{"formula": "Zr/Ba-doped La2O3 glass (12 cation % Zr and 6 cation % Ba)", "xc": "ML-r2SCAN+rVV10", "remark": "a learned potential made the glass", "formation energy [eV/atom]": -3.6}